Estimates for ideal, clean interfaces

Calculations on cubic RhSi(111) deposited on MAX-phase Zr<sub>2</sub>InN(0001) with estimated r2SCAN+rVV10 yield a work of separation of 4.96 J/m2. With estimated r2SCAN+rVV10, we obtain for Pm-3m AuZn(110) on Immm Ti3B4(001) a work of separation of 2.89 J/m2. With estimated r2SCAN+rVV10, we obtain for B20 PdGa(110) deposited on β-Mn-type Mo<sub>3</sub>Al<sub>2</sub>C(110) a work of separation of 3.59 J/m2. Calculations on orthorhombic SrSn(010) deposited on tetragonal TaO<sub>2</sub>(100) with estimated r2SCAN+rVV10 yield a work of separation of 1.18 J/m2. With estimated r2SCAN+rVV10, we obtain for C15 YRh<sub>2</sub>(100) deposited on orthorhombic ZrGe<sub>2</sub>(021) a work of separation of 3.12 J/m2. With estimated r2SCAN+rVV10, we obtain for hexagonal LiPd(10-11) deposited on hexagonal Pd<sub>2</sub>Si(11-21) a work of separation of 2.86 J/m2. Calculations on CsCl-type NdCd(100) deposited on cubic BeS(100) with estimated r2SCAN+rVV10 (remark: this method failed a lab check: work of separation) yield a work of separation of 2.01 J/m2. Calculations on hexagonal Co(10-11) deposited on tetragonal Ta<sub>2</sub>Ni(110) with estimated r2SCAN+rVV10 yield a work of separation of 5.3 J/m2. Calculations on Cmcm YSi(010) on Pnma ZrPtGe(101) with estimated r2SCAN+rVV10 yield a work of separation of 2.41 J/m2. With estimated r2SCAN+rVV10, we obtain for MAX-phase Ti<sub>2</sub>GaN(0001) deposited on α-MoB(001) a work of separation of 5.44 J/m2. With estimated r2SCAN+rVV10, we obtain for Pm-3m ZrRu(111) on C2/m Ni3Sn4(100) a work of separation of 3.81 J/m2. With estimated r2SCAN+rVV10, we obtain for α-Ga(100) deposited on hexagonal Hf<sub>5</sub>Si<sub>3</sub>(0001) a work of separation of 3.5 J/m2. Calculations on cubic MgPd(110) deposited on rutile RuO<sub>2</sub>(110) with estimated r2SCAN+rVV10 yield a work of separation of 2.48 J/m2. Calculations on TiSi<sub>2</sub>(010) (Cmcm) deposited on rhombohedral RbHoS<sub>2</sub>(10-14) with estimated r2SCAN+rVV10 (remark: this method failed a lab check: work of separation) yield a work of separation of 1.16 J/m2. Calculations on P-6m2 MoP(10-11) on Fd-3m PrMg2(110) with estimated r2SCAN+rVV10 yield a work of separation of 3.01 J/m2. With estimated r2SCAN+rVV10, we obtain for marcasite-type OsSb<sub>2</sub>(110) deposited on monoclinic HfSe<sub>3</sub>(001) a work of separation of 0.43 J/m2. Calculations on tetragonal Hf<sub>2</sub>Ge(211) deposited on rhombohedral CuAlO<sub>2</sub>(01-12) with estimated r2SCAN+rVV10 (remark: this method failed a lab check: work of separation) yield a work of separation of 1.72 J/m2. Calculations on P6/mmm YGa2(10-11) on I4/m Ti5Te4(100) with estimated r2SCAN+rVV10 yield a work of separation of 0.74 J/m2. Calculations on F-43m YPtSb(100) on P42/mnm SnO2(100) with estimated r2SCAN+rVV10 yield a work of separation of 1.76 J/m2. With estimated r2SCAN+rVV10, we obtain for I4/mcm BaTe2(112) on P-3m1 La2O3(0001) a work of separation of 0.72 J/m2. With estimated r2SCAN+rVV10, we obtain for tetragonal ZrAl<sub>3</sub>(001) deposited on C15 ScNi<sub>2</sub>(110) a work of separation of 4.07 J/m2. Calculations on P-3m1 Ba5Ta4O15(0001) on R-3m Ba3P2O8(0001) with estimated r2SCAN+rVV10 yield a work of separation of 1.44 J/m2. Calculations on TiO<sub>2</sub>(100) (rutile type) covered by Li(110) with estimated r2SCAN+rVV10 (remark: this method failed a lab check: a work of adhesion's change between two substrates) yield a work of separation of 1.81 J/m2. With estimated r2SCAN+rVV10, we obtain for Pm-3n Cr3Si(110) on P4/mmm CuAu(110) a work of separation of 3.76 J/m2.